{"formula": "C9H7NaO7", "sg": "No. 2", "xc": "ML-GW (G0W0@r2SCAN)", "estimated Eg [eV]": 5.97}
{"formula": "SnMoF5", "sg": "No. 15", "xc": "ML-DFT-HSE06", "estimated Eg [eV]": 3.71}
{"formula": "YMgInSe3", "sg": "No. 63", "xc": "ML-DFT-HSE06", "estimated Eg [eV]": 2.26}
{"formula": "Sr3BeS4", "sg": "No. 221", "xc": "ML-DFT-HSE06", "estimated Eg [eV]": 2.15}